crystal	space group	system	method	remark	result
CaNb3O6	Immm	-	ML-r2SCAN meta-GGA	-	mean linear thermal expansion at 300 K 6 ppm/K
CaCr₂O₇ (calcium dichromate)	Imma	-	ML-r2SCAN meta-GGA	-	bulk modulus 25 GPa
Y₃Ga₄Si₂	C2/m	(001)-oriented surface	an ML model of the study of adsorption in HSE06+D4 (starting from r²SCAN+rVV10's structures)	-	adsorption energy of H by HSE06+D4 -0.5 eV
TiMn₆Sn₆	P6/mmm	-	ML-r2SCAN meta-GGA	-	bulk modulus 68 GPa
β-Al₁.₅In₀.₅O₃/β-Al₁.₂₅Ga₀.₇₅O₃ heterojunction grown on β-Ga₂O₃(2̄01)	-	-	an ML model of a dielectric-dependent hybrid+SOC	this method failed a lab check	hole barrier from the first layer into the second 0.2 eV
cubic CoSi (100)/cubic NaBr (100) interface	-	-	ML-r²SCAN+rVV10	this method failed a lab check	work of separation 0.5 J/m²
FeGaO₃ (gallium ferrite)	Pnma	Sm incorporated on the Fe sublattice	ML-r²SCAN with HSE06 band edges	further charges may be stable; 4f levels left out	transition level above valence band (+1/0) 0.7 eV
Sc₆N₂Se	Pnma	(301)-oriented surface	ML-r²SCAN+rVV10	-	surface energy 1.6 J/m2
rock-salt LiF (100) with a chalcopyrite MgGeP₂ (001) overlayer	-	-	ML-r²SCAN+rVV10 with HSE06 band edges	-	valence offset (film less substrate) 5.2 eV
HfW₃O₈	P3m1	temperature: 300	ML-r2SCAN meta-GGA	-	mean lattice thermal conductivity with one isotope of each element at 300 K by the Boltzmann equation in r2SCAN 16 W/(m K)
Ca3Al2	Imm2	-	ML-r2SCAN meta-GGA	-	shear modulus 20 GPa
Sc(NH3)Br3	P-1	-	ML-r²SCAN and r²SCAN+rVV10	-	static dielectric constant 6.2